# Approximate values from a learned model for real and hypothetical materials (not first-principles results)

Compound & Functional & Remark & Schottky barrier Φn [eV] \\
\hline
WIr on H-terminated diamond(110) & ML-r²SCAN with HSE06 band edges & this method failed a lab check & 4.91 \\
BeCu/InGaP2(001) interface & ML-r²SCAN with HSE06 band edges & this method failed a lab check & 0.82 \\